Estimated by a model fitted to DFT

formula	symmetry	system	functional	migration barrier [eV]
TaC	Fm-3m	Mn migration by the vacancy mechanism, rock-salt, on C's site, paired with a vacancy of C	ML-estimated r2SCAN meta-GGA	4.12
rhombohedral LAO	-	gallium hopping between interstitial positions, q=+1	estimated r2SCAN meta-GGA	1.05
zinc-blende aluminum arsenide	-	migration of the N_As–V_As pair, q=+1	ML-estimated HSE06 hybrid DFT	2.72
ZnTe	F-43m	Br migration by the interstitial mechanism, zinc-blende, charge +1	ML-r2SCAN meta-GGA	0.65
α-quartz germania	-	palladium hopping between interstitial positions, q=+1	surrogate r2SCAN meta-GGA	0.47
rock-salt titanium mononitride	-	migration of the Sn_N–V_N pair	ML-predicted r2SCAN meta-GGA	4.18
tetragonal STO	-	silicon hopping between interstitial positions, q=0	ML-predicted r2SCAN meta-GGA	1.24
monoclinic hafnia	-	barium hopping between interstitial positions, q=+2	ML-r2SCAN meta-GGA	2.21
TiO2	I41/amd	Zr migration by the interstitial mechanism, anatase, charge +2	estimated r2SCAN meta-GGA	1.37
zinc-blende gallium antimonide	-	fluorine hopping between interstitial positions, q=-1	ML-r2SCAN meta-GGA	0.97
fluorite-type calcium fluoride	-	palladium hopping between interstitial positions, q=+2	ML-estimated r2SCAN meta-GGA	1.98
HfSiO4	I41/amd	Ti migration by the interstitial mechanism, zircon-type, charge 0	surrogate r2SCAN meta-GGA	0.61
diamond-cubic carbon	-	migration of the As_C–V_C pair, q=-2	estimated r2SCAN meta-GGA	7.33
zinc-blende gallium(III) phosphide	-	platinum hopping between interstitial positions, q=0	surrogate r2SCAN meta-GGA	0.66
4H-silicon carbide	-	migration of the Fe_Si–V_Si pair, q=+3	estimated r2SCAN meta-GGA	5.06
Ge	Fd-3m	Cr migration by the interstitial mechanism, diamond-cubic, charge 0	estimated r2SCAN meta-GGA	0.6
cuprite copper(I) oxide	-	arsenic hopping between interstitial positions, q=+3	surrogate r2SCAN meta-GGA	0.82
rutile stannic oxide	-	migration of the Te_O–V_O pair, q=+2	surrogate r2SCAN meta-GGA	2.68
bulk 2H-tungsten diselenide	-	iron hopping between interstitial positions, q=+1	estimated r2SCAN meta-GGA	0.82
β-gallium(III) oxide	-	nitrogen hopping between interstitial positions, q=-3	ML-estimated HSE06 hybrid DFT	1.54
BAs	F-43m	Na migration by the vacancy mechanism, zinc-blende, on B's site, paired with a vacancy of B, charge +1	ML-estimated r2SCAN meta-GGA	3.61
zircon-type ZrSiO4	-	indium hopping between interstitial positions, q=+3	estimated r2SCAN meta-GGA	0.39
InP	F-43m	Ge migration by the interstitial mechanism, zinc-blende, charge 0	ML-estimated r2SCAN meta-GGA	0.81
corundum aluminum oxide	-	tungsten hopping between interstitial positions, q=+4	estimated HSE06 hybrid DFT	4.17
rhombohedral yttrium oxyfluoride	-	gold hopping between interstitial positions, q=-1	surrogate r2SCAN meta-GGA	1.34
rock-salt magnesia	-	migration of the P_O–V_O pair, q=0	surrogate HSE06 hybrid DFT	4.11
wurtzite beryllia	-	zirconium hopping between interstitial positions, q=+4	surrogate r2SCAN meta-GGA	2.8
CdTe	F-43m	He migration by the interstitial mechanism, zinc-blende, charge 0	ML-predicted r2SCAN meta-GGA	0.59
SnO	P4/nmm	Mn migration by the interstitial mechanism, tetragonal, charge +3	estimated r2SCAN meta-GGA	0.67